Approximate values from a learned model

glassy silicon germanium niobium oxide (Ge/(Si+Ge+Nb) = 0.36, Nb/(Si+Ge+Nb) = 0.13); ML-r2SCAN+rVV10 (remark: a learned potential made the glass); Young's modulus 54 GPa
glassy titanium niobium lutetium silicon oxide (Nb/(Ti+Nb+Lu+Si) = 0.21, Lu/(Ti+Nb+Lu+Si) = 0.19, Si/(Ti+Nb+Lu+Si) = 0.14); ML-r2SCAN+rVV10 (remark: a learned potential made the glass); Young's modulus 100 GPa
glassy TiAlON (24.1 at.% Ti, 14.8 at.% Al, 42.8 at.% O and 18.3 at.% N); ML-r2SCAN+rVV10 (remark: a learned potential made the glass); Young's modulus 160 GPa
amorphous Sn42S34Ge24 oxide; ML-r2SCAN+rVV10 (remark: a learned potential made the glass); Young's modulus 64 GPa
amorphous Co71Te22C3Mo4; ML-r2SCAN (remark: a learned potential made the glass; the modulus is about 15% above a fully relaxed glass's); Young's modulus 81 GPa
amorphous Hf65Si35 oxynitride with 48% N; ML-r2SCAN+rVV10 (remark: a learned potential made the glass); Young's modulus 155 GPa
glassy tin silicon magnesium potassium oxide (Si/(Sn+Si+Mg+K) = 0.17, Mg/(Sn+Si+Mg+K) = 0.16, K/(Sn+Si+Mg+K) = 0.04); ML-r2SCAN+rVV10 (remark: a learned potential made the glass); Young's modulus 108 GPa
glassy ZrC (2.525 g/cm3); ML-r2SCAN+rVV10 (remark: a learned potential made the glass); Young's modulus 194 GPa